Crystal & Symmetry & Case & Theory & Remark & Result \\
\hline
monoclinic TlMgAs & P2$_{1}$/m & - & ML-r2SCAN+rVV10 & - & average LTC at 300 K excluding isotope scattering, from r2SCAN Boltzmann transport calculations 1.21 W/(m·K) \\
monoclinic ScLi$_{3}$Ge$_{4}$ & Pm & - & ML-r²SCAN & - & resistivity ρ at 300 K 43.4 μΩ cm \\
amorphous Hf-Sr-Zr-O (cation ratio Hf:Sr:Zr = 55:29:16) & - & - & ML-r2SCAN with HSE06's shift & a learned potential made the glass; this method failed a lab check & predicted Tauc bandgap E$_{g}$ 5.45 eV \\
trigonal NbTi$_{3}$La$_{3}$Cd$_{2}$O$_{15}$ & P3c1 & - & ML-r²SCAN & - & average LTC at 300 K excluding isotope scattering, from r2SCAN Boltzmann transport calculations 1.62 W/(m·K) \\
Au(001) on BP(110) (zinc blende type) & - & - & ML-r2SCAN+rVV10 with HSE06 band edges & - & electron barrier height 1.29 eV \\
triclinic CrCuO$_{3}$ & P$\bar{1}$ & - & ML-r2SCAN+U and HSE06 & - & ε$_{∞}$ 7.63 \\
Fr2CsTa3F18 & R-3 & - & ML-r²SCAN & - & electron effective mass 26.6 m_e \\
orthorhombic Al$_{4}$IrNiSr$_{2}$ & Amm2 & - & ML-r²SCAN & - & bulk elastic modulus 60 GPa \\
KMg5InO7 & P2/m & Ba on K's site & ML-HSE & further charges may be stable & donor level (+/0) above E$_{v}$ 4.74 eV \\
junction between BaTi$_{0.75}$Zr$_{0.25}$O$_{3}$ and BiSc$_{0.5}$Al$_{0.5}$O$_{3}$ (substrate: Ba$_{0.5}$Pb$_{0.5}$SnO$_{3}$(001)) & - & - & an ML model of a dielectric-dependent hybrid + SOC & this method failed a lab check & electron barrier from BaZr$_{0.25}$Ti$_{0.75}$O$_{3}$ into BiAl$_{0.5}$Sc$_{0.5}$O$_{3}$ 0.45 eV \\
amorphous InLaO3 on monolayer MoTe2 & - & - & ML-r2SCAN with hybrid band edges & a learned potential made the glass; this method failed a lab check & conduction band offset (CBO, InLaO$_{3}$ minus MoTe$_{2}$) 1.29 eV \\
orthorhombic Pt$_{9}$Ni$_{4}$Nd$_{11}$ & Cmmm & (110) face & an ML model of the study of adsorption in HSE06 (starting from r2SCAN's structures) & - & adsorption energy E$_{ads}$ of F at the HSE06 level -2.51 eV \\
orthorhombic La$_{3}$CAs & Cmcm & (023) face & ML-r²SCAN & - & DFT-r2SCAN adsorption energy of atomic oxygen -3.43 eV \\
monoclinic InPd$_{8}$Si$_{2}$ & C2/m & - & ML-r²SCAN & - & ω$_{p}$ 4.88 eV \\
TiAl(101) on CaSnO$_{3}$(001) (orthorhombic perovskite type) & - & - & ML-r2SCAN+rVV10 with HSE06 band edges & - & electron barrier height 0.06 eV \\
amorphous Si54Na29Ti17 oxide & - & - & ML-r2SCAN+rVV10 & a learned potential made the glass & formation energy -2.90 eV per atom \\